ML estimates

## ZnCdGe2P4 (space group I-4, #82), P vacancy (V_P)
ML-DD-RSH-CAM results
remark: further charges may be stable
trap level E_t − E_v (-1/0): 0.8 eV

## Mg2SbN3 (space group Cmc21), Cr on Mg's site
ML-r²SCAN with HSE06 band edges results
remark: further charges may be stable
trap level E_t − E_v (0/+1): 2.5 eV

## Zr (zirconium) (space group P63/mmc, #194), dilute Mn impurity
ML-DFT (r2SCAN) results
solution energy relative to the elemental solute: 0.4 eV

## Mg8Ge7CAs12P4 (space group P1), neutral C vacancy, C-rich
ML-DFT (r2SCAN) results
defect formation energy: 0.9 eV

## CaSnO3/BaxSr1−xTiO3 (x = 0.5) heterojunction on SrGeO3(001)
an ML model of a dielectric-dependent hybrid with spin–orbit coupling results
remark: this method failed a lab check
CBO (second layer − the first layer): -1.0 eV

## Ca3CdAs6O18I2 (space group R3)
ML-r²SCAN+rVV10 results
bulk modulus: 61 GPa

## monolayer ZrS2 on Pd(100)
ML-r²SCAN+rVV10 with HSE06 band edges results
remark: this method failed a lab check
electron Schottky barrier: 0.6 eV

## KGeSb (space group R3m, #160), Mg incorporated on the Sb sublattice (Mg_Sb)
ML-r²SCAN with HSE06 band edges results
remark: further charges may be stable
trap level E_t − E_v (-1/0): 0.1 eV

## Al3C2(01-12) slab (space group R-3m, #166)
ML-DFT (r2SCAN) results
electron work function: 3.7 eV

## Ca3Mg2Al4Si4P2 (space group C2/m)
ML-DFT (r2SCAN) results
remark: without LO-TO splitting
highest phonon wavenumber at q = 0 (without LO–TO splitting): 442 1/cm

## W2FeMnSi (space group Imm2)
ML-DFT (r2SCAN) results
predicted E_gap: 0.0 eV

## SrNd2Te4 (space group I-42d, #122)
ML-DFT (r2SCAN) results
isotope-pure κ_ph at T = 300 K, averaged over directions (BTE, r2SCAN): 0.9 W m-1 K-1